CuZr on amorphous ZrO2 / ML-r²SCAN (remark: a learned potential made the glass; this method failed a lab check) / EWF 3.7 eV
crystalline V3Zr on amorphous Al2O3 / ML-r²SCAN (remark: a learned potential made the glass; this method failed a lab check) / EWF 3.6 eV
SiO2–Os3Ti interface / ML-r²SCAN (remark: a learned potential made the glass; this method failed a lab check) / EWF 4.2 eV
HfO2–Be3Ir interface / ML-r²SCAN (remark: a learned potential made the glass; this method failed a lab check) / EWF 3.6 eV